Estimated by a model fitted to DFT

1. wurtzite AlN (space group P63mc), C on N's site next to Sn on Al's site: surrogate HSE (remark: shallow levels aren't counted) (+1/+4) CTL above the VBM 0.05 eV